Within ML-DFT-r2SCAN, TiAsS (Immm) is found to have a bulk elastic modulus of 112 GPa. Within ML-DFT-r2SCAN, the (110) surface of In2Ge2O7 (C2/m) (from the bulk band edges) is found to have an ionization potential (IP) of 8.02 eV. Cu2PdBr4 (I4/m) was studied in ML-DFT-r2SCAN, where its effective mass (holes) equals 4.0 m_0. Within ML-r2SCAN+rVV10 with HSE06 band edges, a S atom occupying a N lattice site in C₁₀H₈N₆B₂Zn (Cmce) (remark: further charges may be stable) is found to have a (1+/0) CTL above the VBM of 2.88 eV. Within an ML model of a dielectric-dependent hybrid + SOC, the CaZr₀.₇₅Hf₀.₂₅O₃/KTaO₃ heterojunction (substrate: La₀.₅Bi₀.₅Ga₀.₂₅Sc₀.₇₅O₃(001)) (remark: this method failed a lab check) is found to have a conduction band discontinuity ΔE_c (positive if higher in the second layer) of -2.24 eV. Within ML-r2SCAN with HSE06's shift, amorphous Al48Y32Hf20 oxide (remark: a learned potential made the glass; this method failed a lab check) is found to have a predicted E_g (Tauc) of 5.79 eV. P on Al's site in Ga3AlP4 (P-43m) was studied in ML-DD-RSH-CAM (remark: further charges may be stable), where its (1+/0) CTL above the VBM equals 1.56 eV. Within ML-r2SCAN+rVV10, R3̄m ScAlCO (011̄2) deposited on Fdd2 PdF₄ (100) (remark: this method failed a lab check) is found to have an ideal work of separation (W_sep) of 4.04 J/m^2.